Machine-learning estimates for materials that may not exist (not first-principles results)

ML-r2SCAN+rVV10 with HSE06 band edges gives the K(110)–brookite-structured TiO₂(110) interface a barrier height Φ_Bn of 0.2 eV.
ML-r2SCAN+rVV10 with HSE06 band edges predicts that the Ni(001)–LaAlO₃(101̄4) interface has a barrier height Φ_Bn of 1.6 eV.